crystal, space group, theory, ħω_p [eV]
Rh3In4, R-3m, ML-r2SCAN, 5.00